# Output of a DFT surrogate for possibly hypothetical materials

Formula; Symmetry; Method; Result
trigonal BiTiTaO6; P3, No. 143; ML-HSE06, on the structure from r²SCANh; ion-clamped dielectric constant from the HSE06 hybrid functional 5.1
orthorhombic CdClBr; Pnma, No. 62; ML-r²SCAN and r²SCAN+rVV10; electronic contribution to the dielectric constant 3.7
tetragonal AuOF3; P41, No. 76; ML-r²SCAN+U and HSE06; electronic contribution to the dielectric constant 3.5
trigonal Cs2Pb(NH2)6; P-3, No. 147; ML-HSE06; electronic contribution to the dielectric constant 3.0
orthorhombic KNaTiF6; Pna21, No. 33; ML-HSE06; electronic contribution to the dielectric constant 2.0
GeSiP2; Pm; ML-r²SCAN; electronic dielectric permittivity εel (r2SCAN meta-GGA) 7.8
trigonal Ca3Yb4Sn4Ge3Mo3O32; P312, No. 149; ML-HSE06; electronic contribution to the dielectric constant 3.7
triclinic NbPCl10; P-1, No. 2; ML-r²SCAN; electronic dielectric permittivity εel (r2SCAN meta-GGA) 3.2
rhombohedral MgZnNi3O8; R-3m, No. 166; ML-r²SCANh; electronic contribution to the dielectric constant 6.4
tetragonal Cs3TiBr7; P4/mbm, No. 127; ML-r²SCAN; electronic contribution to the dielectric constant 3.6
orthorhombic Cu2HgGeS4; Pmn21, No. 31; ML-r²SCAN; electronic dielectric permittivity εel (r2SCAN meta-GGA) 10
trigonal Sr3Sb3Cl14F7; P-31m, No. 162; ML-HSE06; electronic contribution to the dielectric constant 2.5